# A fitted model's guesses for real and hypothetical materials (not calculations)

| Crystal | Symmetry | Functional | ε(0) |
|---|---|---|---|
| AlBGeO6Sr | No. 14 | ML-r2SCAN | 8.7 |